Machine-learning estimates, not calculations

cubic ScSb(100) on an orthorhombic ScGe(001) substrate / ML-r2SCAN+rVV10 / W_sep 1.16 J m-2